Estimates for ideal, clean interfaces

Task: estimate the estimated r2SCAN+rVV10 result for Ge (111) on MgAl2C2 (0001).
Answer: W_sep 1.52 J/m^2

Q: What does estimated r2SCAN+rVV10 give for Pd (100) on BiTi8O7 (010)?
A: The W_sep is 3.36 J/m^2.

Q: What does estimated r2SCAN+rVV10 give for FeNi3 (111) on AlSb (111)B (remark: this method failed a lab check: work of separation)?
A: The W_sep is 2.56 J/m^2.

Task: estimate the estimated r2SCAN+rVV10 result for Mn5Ge3 (10-10) on AgInSe2 (110) (remark: this method failed a lab check: work of separation).
Answer: W_sep 1.06 J/m^2

Task: estimate the estimated r2SCAN+rVV10 result for KZnF3 (110) on Li3NbO4 (110).
Answer: W_sep 0.68 J/m^2

Q: What does estimated r2SCAN+rVV10 give for Co2MnAl (110) on PdCoO2 (01-12)?
A: The W_sep is 2.98 J/m^2.

Q: What does estimated r2SCAN+rVV10 give for ThS2 (100) on SrF2 (110)?
A: The W_sep is 0.28 J/m^2.

Q: What does estimated r2SCAN+rVV10 give for Pbcn FeAl3Si2(001) on Fm-3m GeTe(110) (remark: this method failed a lab check: work of separation)?
A: The W_sep is 1.56 J/m^2.

Q: What does estimated r2SCAN+rVV10 give for Ti2AlC (0001) on Pb (100)?
A: The W_sep is 2.61 J/m^2.

Q: What does estimated r2SCAN+rVV10 give for NiAl (110) on WB (001)?
A: The W_sep is 3.89 J/m^2.

Q: What does estimated r2SCAN+rVV10 give for Au (100) on MnIr (112)?
A: The W_sep is 3.25 J/m^2.

Q: What does estimated r2SCAN+rVV10 give for ZrGe (010) on Ba2ZnBi2 (011) (remark: this method failed a lab check: work of separation)?
A: The W_sep is 1.27 J/m^2.

Q: What does estimated r2SCAN+rVV10 give for PtCoO2 (0001) on SrGeTeO6 (0001) (remark: this method failed a lab check: work of separation)?
A: The W_sep is 0.99 J/m^2.

Task: estimate the estimated r2SCAN+rVV10 result for Pt3Ge2 (100) on SrCl2 (110) (remark: this method failed a lab check: work of separation).
Answer: W_sep 0.73 J/m^2

Q: What does estimated r2SCAN+rVV10 give for a Re (0001)/LaInO3 (100) stack (remark: this method failed a lab check: a work of adhesion's change between two substrates)?
A: The W_sep is 2.14 J/m^2.

Q: What does estimated r2SCAN+rVV10 give for ε-GaSe (0001) on SrZnO2 (001)?
A: The W_sep is 0.45 J/m^2.

Q: What does estimated r2SCAN+rVV10 give for Al (100) on Na2Te (110) (remark: this method failed a lab check: work of separation)?
A: The W_sep is 0.46 J/m^2.

Task: estimate the estimated r2SCAN+rVV10 result for MgSiAs2 (110) on CaZn2As2 (10-11).
Answer: W_sep 0.47 J/m^2

Task: estimate the estimated r2SCAN+rVV10 result for Bi2TeO6 (110) on BiOCl (001).
Answer: W_sep 0.37 J/m^2

Task: estimate the estimated r2SCAN+rVV10 result for IrO2 (110) on LiC (011) (remark: this method failed a lab check: work of separation).
Answer: W_sep 1.97 J/m^2

Q: What does estimated r2SCAN+rVV10 give for P63/mcm Ti5Si3(0001) on Fm-3m Ag(111)?
A: The W_sep is 2.35 J/m^2.

Task: estimate the estimated r2SCAN+rVV10 result for Ti3SiC2 (0001) on PdSb2 (100).
Answer: W_sep 3.04 J/m^2

Task: estimate the estimated r2SCAN+rVV10 result for WC (11-20) on TiN (100).
Answer: W_sep 2.37 J/m^2

Q: What does estimated r2SCAN+rVV10 give for ThIr5 (10-10) on Ta3B2 (111)?
A: The W_sep is 6.12 J/m^2.